* rhombohedral PdMgAgZn (space group R3m): ML-DFT (r2SCAN) predicted band gap E_g 0.00 eV
* trigonal Na₂PdSeO₆ (space group P3̄1c): ML-DFT (r2SCAN) average electron effective mass 4.0 m_0
* amorphous P39Sb11Te50: ML-r2SCAN+rVV10 (remark: a learned potential made the glass) mass density 4.96 g cm⁻³
* lanthanum silicon aluminum oxide glass (La₀.₄₇Si₀.₃₈Al₀.₁₅O₁.₆₉): ML-hybrid DFT (HSE06) (remark: a learned potential made the glass) predicted bandgap with tail states 5.63 eV
* orthorhombic Sr₂Al₂O₅ (space group Ima2), Sr on the Al site (SrAl): ML-hybrid DFT (HSE06) (remark: further charges may be stable) charge-state transition level (0/-) referenced to the VBM 0.73 eV
* orthorhombic GeSb₂ (space group Pnnm), neutral Ge vacancy (VGe), at the Ge-rich extreme: ML-DFT (r2SCAN) E_form 0.87 eV
* hexagonal Zr₆CoTi₂ (space group P6̄2m): ML-DFT (PBEsol) elastic shear modulus 34.9 GPa
* F-43m ZnSe(110) on Pnna GeAsSe(001): ML-r2SCAN+rVV10 with HSE06 band edges hole barrier from ZnSe into GeAsSe -0.01 eV
* Be₂Fe/Si(111) interface: ML-DFT (r2SCAN) interface energy 1.56 J m⁻²
* orthorhombic Ba₈Si₉Sb₆P₁₂ (space group Ima2), (110) face: ML-DFT (r2SCAN) surface energy γ 0.56 J m⁻²
* orthorhombic ReRu₃B₂ (space group Pmn2₁), (101) face: ML-DFT (r2SCAN) surface energy γ 2.97 J m⁻²
* Al-Se-Ge glass (37 at.% Se and 13 at.% Ge, balance Al): ML-r2SCAN+rVV10 (remark: a learned potential made the glass) formation energy relative to the pure elements -0.55 eV atom⁻¹